Surrogate-model predictions

Formula, Functional, Remark, Interfacial work of separation [J m⁻²]
Au(111) on top of CaWO4(112), ML-predicted r2SCAN+rVV10, this method failed a lab check: a work of adhesion's change between two substrates, 0.5
I4/mmm SrO2(001) on P-3m1 Ge2As2Te5(0001), ML-predicted r2SCAN+rVV10, -, 0.3
PdCoO2(0001) (R-3m) on a ZrPtGe(001) (Pnma) substrate, ML-predicted r2SCAN+rVV10, -, 4.5
AuZn(111) (Pm-3m) on a Pd3S(001) (Cmcm) substrate, ML-predicted r2SCAN+rVV10, -, 2.8
LaB6(111) (Pm-3m) on a CsCl(110) (Pm-3m) substrate, ML-predicted r2SCAN+rVV10, this method failed a lab check: work of separation, 0.4
R-3c LaCuO3(10-14) on P4/mmm TiAl(101), ML-predicted r2SCAN+rVV10, -, 5.9
NbIr(100) (P4/mmm) on a Sr2Nb2O7(010) (Cmc21) substrate, ML-predicted r2SCAN+rVV10, this method failed a lab check: work of separation, 2.7
PdTe(0001) (P63/mmc) on a NbSb2(10-1) (C2/m) substrate, ML-predicted r2SCAN+rVV10, -, 1.4
Ni5Ge3(100) (C2) on a CuTe(001) (Pmmn) substrate, ML-predicted r2SCAN+rVV10, -, 1.2
Ti5Te4(110) (I4/m) on a NaHoS2(10-14) (R-3m) substrate, ML-predicted r2SCAN+rVV10, this method failed a lab check: work of separation, 0.5
P42/mnm MoO2(100) on R3m MoS2(0001), ML-predicted r2SCAN+rVV10, this method failed a lab check: work of separation, 0.3
CoSi2(110) (Fm-3m) on a BiO2(100) (C2/c) substrate, ML-predicted r2SCAN+rVV10, this method failed a lab check: work of separation, 1.3
P-3m1 SiTe2(0001) on R-3m CuAlO2(11-20), ML-predicted r2SCAN+rVV10, this method failed a lab check: work of separation, 0.5
Cu(111) on VSi2(0001) (C40 structure), ML-predicted r2SCAN+rVV10, "this method has passed no lab check, and failed one on pairs that react", 3.2
ZrO2(100) (P42/nmc) on a Sr2GeSe4(100) (Ama2) substrate, ML-predicted r2SCAN+rVV10, -, 0.8
Pm-3m ZrIr3(111) on P63/mmc Co(10-10), ML-predicted r2SCAN+rVV10, -, 4.5
P-6m2 WN(0001) on Immm LiC(101), ML-predicted r2SCAN+rVV10, this method failed a lab check: work of separation, 2.7
TbAs(100) (Fm-3m) on a Ca(100) (Fm-3m) substrate, ML-predicted r2SCAN+rVV10, -, 1.8
Pm-3m PrHg(111) on P42/mnm MgF2(100), ML-predicted r2SCAN+rVV10, this method failed a lab check: work of separation, 0.7
Co(0001) on top of SrMoO3(110), ML-predicted r2SCAN+rVV10, "this method has passed no lab check, and failed one on pairs that react", 2
InBi(001) (P4/nmm) on a Zr3Te(100) (I-4) substrate, ML-predicted r2SCAN+rVV10, -, 1.9
Pm-3m ScRh3(110) on Pnma LaGaO3(001), ML-predicted r2SCAN+rVV10, this method failed a lab check: work of separation, 1.9
HoTl(111) (Pm-3m) on a PdCoO2(0001) (R-3m) substrate, ML-predicted r2SCAN+rVV10, -, 4.6
Im-3m Na(100) on R-3m PdCoO2(01-15), ML-predicted r2SCAN+rVV10, -, 1.9